Estimates, from a fitted model

Columns: ML-estimated melting point [K]; ML-estimated Debye temperature [K]; ML-estimated modulus of compression [GPa]; ML-estimated formation enthalpy per atom [eV/atom]; ML-estimated thermal conductivity [W/m·K]
IO: 456 150 14.6 -0.22 2.23
TcSc₃I₄Br₉: 742 130 14.0 -1.4 0.91
Rh₃In₂O₂: 1446 320 157 -1.0 17.9
CdNa₄H₆: 644 370 20.8 -0.19 2.22
AuRb₂Cl₅: 652 140 12.9 -1.4 0.71
CsCu: 566 97 8.4 0.10 4.07
Ni₃Fe₂O₆: 1726 520 175 -1.5 9.0
Bi₂Rb₃: 806 110 15.4 -0.49 0.72